hexagonal Re6OsPt in P-6m2, (0001) facet / ML-DFT-r2SCAN / work function: 5.06 eV